Machine-learning estimates, not calculations

| Crystal | Space group | System | Functional | Remark | Result |
|---|---|---|---|---|---|
| C | Fd-3m | Fe on C's site next to S on C's site | estimated HSE06 hybrid DFT | - | binding energy (positive if they attract) (Fe_C(0) + S_C(+1) → Fe_C–S_C(+1)) 2.46 eV |
| Si2N2O | Cmc21 | Ca on Si's site next to Ti on Si's site | surrogate HSE06 hybrid DFT | - | binding energy (positive if they attract) (Ca_Si(-2) + Ti_Si(0) → Ca_Si–Ti_Si(-2)) 0.36 eV |
| h-BN | P6₃/mmc | Be_{B}-La_{B} associate | ML-estimated HSE06 hybrid DFT | - | binding energy (positive if they attract) (between neutral defects) 2.08 eV |
| zinc-blende GaAs | - | Ga_{As}-W_{Ga} associate | ML-estimated HSE06 hybrid DFT | - | binding energy (positive if they attract) (Fermi level at the conduction band's bottom) 1.18 eV |
| 2H-WSe2 | P63/mmc | Ga on W's site next to Hf on W's site | surrogate HSE06 hybrid DFT | shallow levels aren't counted | transition level above valence band (-1/-2) 0.78 eV |
| cubic AlAs | - | Ca_{Al}-Re_{Al} associate | estimated HSE06 hybrid DFT | - | binding energy (positive if they attract) (Ca_Al(-1) + Re_Al(+2) → Ca_Al–Re_Al(+1)) 0.78 eV |
| m-HfO₂ | - | Cuᵢ-Mnᵢ associate | estimated HSE06 hybrid DFT | shallow levels aren't counted | transition level above valence band (+3/+2) 2.44 eV |
| monoclinic ZrO₂ | - | Coᵢ-Liᵢ associate | ML-HSE06 hybrid DFT | shallow levels aren't counted | transition level above valence band (+1/0) 4.52 eV |